Machine-learning estimates, not calculations

compound; functional; remark; work of separation [J/m2]
hexagonal WC(10-10) covered by β′-NbRu(101); ML-estimated r2SCAN+rVV10; -; 5.2
tetragonal K2MgH4(001) covered by tetragonal MoSi2(001); ML-estimated r2SCAN+rVV10; this method failed a lab check: work of separation; 0.6
trigonal MgCl2(0001) covered by tetragonal Hf2Ge(112); ML-estimated r2SCAN+rVV10; this method failed a lab check: work of separation; 0.3
tetragonal Ba4Sb2O(001) covered by PbFCl-type LaSF(001); ML-estimated r2SCAN+rVV10; -; 0.4
rock-salt NdS(100) covered by orthorhombic PtGe2(110); ML-estimated r2SCAN+rVV10; -; 1.4
phase III KNO3(11-20) covered by orthorhombic RuGa2(010); ML-estimated r2SCAN+rVV10; -; 0.5
hexagonal Ti2InN(0001) covered by δ-NbN(100); ML-estimated r2SCAN+rVV10; -; 3.7
rhombohedral NaTmS2(10-14) covered by orthorhombic Ca2SnO4(010); ML-estimated r2SCAN+rVV10; -; 1.1
fcc Pb(111) covered by orthorhombic Mo2C(101); ML-estimated r2SCAN+rVV10; -; 2.4
V(110) on LaInO3(001) (orthorhombic perovskite structure); ML-estimated r2SCAN+rVV10; this method failed a lab check: a work of adhesion's change between two substrates; 4
I41md NbAs(101) on P6/mmm BaAg5(0001); ML-estimated r2SCAN+rVV10; -; 1.8
orthorhombic Bi2TeO5(100) covered by cubic CoAl(110); ML-estimated r2SCAN+rVV10; this method failed a lab check: work of separation; 1
cubic HoTl(100) covered by MoSi2-type TaNi2(001); ML-estimated r2SCAN+rVV10; -; 3.7
Fm-3m LuS(100) on Fm-3m SrS(100); ML-estimated r2SCAN+rVV10; this method failed a lab check: work of separation; 0.5
NiAl(110) deposited on B-terminated aluminium diboride-structured ScB2(11−21); ML-estimated r2SCAN+rVV10; this method has passed no lab check, and failed one on pairs that react; 3.5
cubic AlAs(110) covered by rhombohedral LaCuO3(01-12); ML-estimated r2SCAN+rVV10; this method failed a lab check: work of separation; 3